The ML-estimated band gap of Cs2AgBiBr4.4I1.6 has a value of 2.3 electron-volts.
The ML-estimated bandgap of NaV2Cl3O13 is 3.03 eV.
The ML-estimated band gap of NaZn2GaO4 is 3.7 eV.
Input parameters for TaIn0.97Ni0.03O4: ML-estimated band gap = 4.5 eV
For Ga$_{5}$P$_{4}$, the room-temperature ML-estimated band gap is 1.58 eV.
The ML-estimated band gap of Li2Te3 is roughly 0.8 eV.
Cd4As3 | ML-estimated band gap | 0.02 eV
-- ML-estimated band gap of Bi$_{2.85}$Si$_{0.15}$InSn$_{2}$Se$_{8}$ is 1.22 eV